Approximate values: calculated results with some random noise added.

The transition level above valence band (+1/0) obtained with approximate HSE06 for the Sn-Sn pair (SnGa–SnGa) in wurtzite GaN (remark: at or just beyond a band edge in HSE06) is about 3.1 eV.
In the approximate HSE06 description of F on O's site next to a vacancy of O in wurtzite ZnO (P63mc), the transition level above valence band (+3/+1) is 1.67 eV.
Property: transition level above valence band (-1/-3); system: the Sn-Al pair (SnHf–AlHf) in monoclinic HfO₂; approximate PBE0 value: about 4.69 eV.
The value we adopt for the approximate PBE0 transition level above valence band (-1/-2) of the Zn-Be pair (ZnGa–BeGa) in β-Ga₂O₃ is 2.5 eV.
Method: approximate PBE0; property: transition level above valence band (0/-1); structure: the Y-N pair (YHf–NO) in HfSiO₄ (I4₁/amd); value: 2.87 eV.
If you need the transition level above valence band (+1/0) for the Se-Se pair (SeSi–SeSi) in Si-I, approximate HSE06 gives about 0.9 eV.
The approximate r²SCAN data give the transition level above valence band (+1/0) for the Se-N pair (SeSi–NSi) in diamond cubic Si (Fd3̄m) as about 0.81 eV.
The short answer is that the approximate HSE06 transition level above valence band (+6/+4) for the C-C pair (CO–CO) in baddeleyite (ZrO₂) (remark: C_O–C_O(+6) may not be converged; a level of C_O–C_O may be missing) is 1.48 eV.
[approximate r²SCAN] The transition level above valence band (+3/+2) for the C-B pair (CN–BAl) in wurtzite AlN (P6₃mc) (remark: B_Al–C_N(+3) has rearranged away from the named sites) is about 0.09 eV.
With the approximate HSE06 functional, the transition level above valence band (-1/-3) for the vacancy-Y pair (VO–YHf) in ferroelectric orthorhombic HfO₂ works out to about 5.85 eV.
For Au on Si's site next to Se on Si's site in diamond cubic Si (Fd-3m), the approximate HSE06 transition level above valence band (0/-1) is 0.98 eV.
